Estimates, from a fitted model

For each compound: ML-estimated highest zone-centre phonon frequency [cm⁻¹]; ML-estimated characteristic Debye temperature [kelvin]
CuP: 413, 346
CuGa2S4: 378, 306
Pn-3m ZnGe2N2: 706, 428
Rb3MgF5: 410, 280
P212121 Cu3BiSe3: 216, 174
Te6O2NBrF4: 870, 168
ZnSb2S4: 357, 206
GdSbIr: 194, 225
K2TeSi2: 458, 222
MnCdO2: 402, 398
Fm-3m Cs2SiCl6: 473, 137
P21/c EuHO2: 1625, 361
La2Mg2Zr3H6O14: 2102, 473
Ca2MgMoO6: 803, 565
GdMn0.05Fe0.95O3: 641, 468